* Sm16Ti3AsS4O15 [Pmm2], (001) surface: ML-DFT (r2SCAN) surface formation energy 1.0 J/m²
* Zn₂Ga(101̄0) slab [P6̄2m]: ML-DFT (r2SCAN) surface formation energy 0.6 J/m²
* Y5RhIn4 [P4/mmm], (111) surface: ML-DFT (r2SCAN) surface formation energy 1.1 J/m²
* Lu₂Pd₃Ge(022̄1) slab [R3̄m]: ML-DFT (r2SCAN) surface formation energy 1.4 J/m²
* Zn2Sn2AsN3 [C2], (001) surface: ML-DFT (r2SCAN) surface formation energy 1.3 J/m²
* Hf2TaCr3 [P-3m1], (10-12) surface: ML-DFT (r2SCAN) surface formation energy 2.0 J/m²
* BaAuSe₂(100) slab [P4mm]: ML-r²SCAN+rVV10 surface formation energy 0.5 J/m²
* CuZn2O3 [Immm], (130) surface: ML-DFT (r2SCAN) surface formation energy 0.9 J/m²
* Na₄O₃S₃(111̄) slab [P2₁]: ML-r²SCAN+rVV10 surface formation energy 0.4 J/m²
* CuNi₂Mn₃(PO₄)₆(011̄5) slab [R3]: ML-DFT (r2SCAN) surface formation energy 0.8 J/m²
* LaNbO₄(010) slab [P2₁/c]: ML-DFT (r2SCAN) surface formation energy 0.8 J/m²
* ScAl₃P₄(110) slab [I4̄2m]: ML-DFT (r2SCAN) surface formation energy 0.9 J/m²
* V₃Fe₃C(311) slab [Fd3̄m]: ML-DFT (r2SCAN) surface formation energy 2.8 J/m²
* BaPt₂Al₂(401̄) slab [Cm]: ML-DFT (r2SCAN) surface formation energy 1.0 J/m²
* Zr₄GeSb(101) slab [P4/mcc]: ML-DFT (r2SCAN) surface formation energy 1.7 J/m²
* Pb₈In₁₅SbO₄₀(313̄) slab [Cm]: ML-DFT (r2SCAN) surface formation energy 0.8 J/m²